Estimates for ideal, clean interfaces

LuIr2(100) [Fd-3m] grown on CoSi2(110) [Fm-3m] was studied in surrogate r2SCAN+rVV10, where its work of separation (WoS) equals 3.91 J/m2.
Ba3SnO(111) [Pm-3m] grown on MoP(0001) [P-6m2] was studied in surrogate r2SCAN+rVV10, where its work of separation (WoS) equals 2.22 J/m2.
Within surrogate r2SCAN+rVV10, Pm-3m TiIr3(110) on P21/m PbTi3O7(100) (remark: this method failed a lab check: work of separation) is found to have a work of separation (WoS) of 1.95 J/m2.
WSi2(101) [I4/mmm] grown on HfH2(112) [I4/mmm] was studied in surrogate r2SCAN+rVV10, where its work of separation (WoS) equals 2.68 J/m2.